Estimates, from a fitted model

For each compound: ML-estimated thermal conductivity k [W/mK]; ML-estimated Debye temperature [K]; ML-estimated Young's modulus [GPa]; ML-estimated formation enthalpy [eV/atom]
I4/mmm Ba₀.₅₆K₀.₄₄Fe₂As₂ | 2.5 270 80 -0.51
Ca₄ErIn₃O₁₀ | 2.2 430 140 -2.79
Sr₄MgCr₆C₂O₁₈ | 2.3 490 140 -2.59
Cs₃Tl₃Cl₁₀ | 0.51 130 19 -1.49
Zn₀.₈₄Cd₀.₀₀₈Be₀.₀₃₂Mg₀.₁₂Se | 3.6 270 71 -0.93
As₅O₉ | 2.7 260 39 -1.37
Zn0.84Be0.04Mg0.12Te0.85Au0.15 | 1.2 210 59 -0.53
Nb2PdS6 | 13 270 63 -0.90
O10Sc7 | 17 690 230 -3.97
Cs3AgTe2 | 0.60 100 15 -1.00
YTlO₂ | 2.1 280 100 -2.63
TlKS | 1.0 140 22 -0.82
Sr₀.₈₅Be₀.₁₅Se | 2.4 250 69 -2.08
Co₂PtO₄ | 6.4 380 160 -1.08
Pn3̄m Mn₂O | 10 440 150 -1.13
CeTi₂V₇Fe₂O₂₆ | 2.4 440 100 -2.53